Crystal	Space group	Theory	k-linear conduction-band spin-splitting coefficient [eV Å]
Ba2ScGaO5	Imma	ML-r²SCAN + SOC	0.0000
monoclinic LiAlTeSe	Cc	ML-r²SCAN + SOC	0.1368